# Output of a DFT surrogate for possibly hypothetical materials (not first-principles results)

formula; symmetry; system; theory; remark; result
Hf6FePb2; I4mm; -; ML-DFT (r2SCAN); -; shear modulus 48 GPa
amorphous SiO₂–HfO₂ dielectric stack incorporating a layer of Bi–Te–O with cation fractions of 75% Bi and 25% Te; -; -; ML-DFT (r2SCAN); "a learned potential made the glass; this method failed a lab check; the HfO2 is largely crystalline"; threshold voltage shift ΔVth -0.70 V
Zn₁₂AlHfTi₄O₇N₁₁; No. 7; -; ML-DFT (r2SCAN); -; bulk modulus K 153 GPa
interface between LaZn and Ge (110); -; -; ML-r2SCAN with HSE06 band edges; this method failed a lab check; electron injection barrier 0.6 eV
Cs₆Mn₃Nb₄CdCl₂₆; No. 2; -; ML-hybrid DFT (HSE06); -; optical dielectric constant 3.5
bct In; -; dilute Al impurity; ML-DFT (r2SCAN); -; ΔH_sol (elemental solute reference) 0.6 eV
In0.375Al0.5Ga0.125P/AlAs0.75Sb0.25 on In0.125Al0.875As(001); -; -; ML-HSE06 with spin–orbit coupling; this method failed a lab check; conduction band offset Ec(second layer) − Ec(first layer) 0.1 eV
monolayer PbI2 on Pb(100); -; -; ML-r2SCAN+rVV10 with HSE06 band edges; this method failed a lab check; electron injection barrier -0.2 eV
amorphous Si48B29Se23 oxide; -; -; ML-r2SCAN with HSE06's shift; "a learned potential made the glass; this method failed a lab check"; predicted Tauc optical gap 5.3 eV
yttrium rhodium hydride (YRh₆H₁₂); No. 148; (213̄4) face; ML-DFT (r2SCAN); -; WF 4.5 eV
Ca-Ag-Zn compound Ca₃Ag₃Zn₈; No. 71; (001) face; ML-r2SCAN+rVV10; -; specific surface energy 1.1 J m-2
orthorhombic Cs₂S₃ (010)/cubic BaSnO₃ (100) stack; -; -; ML-r2SCAN+rVV10; this method failed a lab check; separation work 0.8 J m-2
CaFe2O4-type SrY₂O₄ (100)/hexagonal ZnO (0001)B heterointerface, lattice match 2; -; -; ML-r2SCAN+rVV10 with HSE06 band edges; -; valence band offset Ev(film) − Ev(substrate) -0.1 eV
titanium molybdenum carbide (TiMo₂C₂); No. 164; (101̄2) face; ML-DFT (r2SCAN); -; WF 4.1 eV
Sb2S3; Pmn21; -; ML-r2SCAN+rVV10; without LO-TO splitting; maximum zone-center phonon frequency (no LO-TO splitting) 338 cm^-1
monolayer BiOI on Ca2N; -; -; ML-r2SCAN+rVV10; -; ideal work of separation (unrelaxed) 1.4 J m-2
Ca₃YbCd₃Ga₈Ni₄; No. 129; -; ML-r2SCAN+rVV10; -; formation energy from the elements -0.4 eV atom⁻¹
P63/mmc Os(0001) on F-43m GaP(110); -; -; ML-r2SCAN+rVV10 with HSE06 band edges; this method failed a lab check; electron injection barrier 0.9 eV
titanium nitride (Ti₃₄N₄₁); No. 38; -; ML-DFT (r2SCAN); -; formation energy from the elements -1.8 eV atom⁻¹
uranium tantalum chromium silicide (U₂₁Ta₈Cr₄Si₁₈); No. 105; -; ML-DFT (r2SCAN); -; formation energy from the elements -0.4 eV atom⁻¹
molybdenum nitride (Mo₂N); No. 60; neutral Mo monovacancy (V_Mo), Mo-rich; ML-r2SCAN+rVV10; -; E_f 1.6 eV
rubidium cadmium oxide (Rb₂CdO₂); No. 14; -; ML-DFT (r2SCAN); without LO-TO splitting; maximum zone-center phonon frequency (no LO-TO splitting) 492 cm^-1
tetragonal ZnF₂ (101)/chalcopyrite CuAlTe₂ (001) stack; -; -; ML-r2SCAN+rVV10; this method failed a lab check; separation work 0.7 J m-2
La-Sc compound LaSc₇; No. 225; -; ML-DFT (r2SCAN); -; bulk modulus K 48 GPa